Surrogate-model predictions

The Cu interstitial adjacent to an interstitial Li atom in m-HfO2 was studied in estimated HSE06, where its fixed-charge binding energy (q = +4) equals -0.4 eV.
A hydrogen atom at an interstitial site beside tellurium at an oxygen site in α-quartz SiO2 was studied in surrogate HSE06, where its charge-conserving binding energy for Te_O(+2) + H_i(+1) → Te_O–H_i(+3) equals -1.06 eV.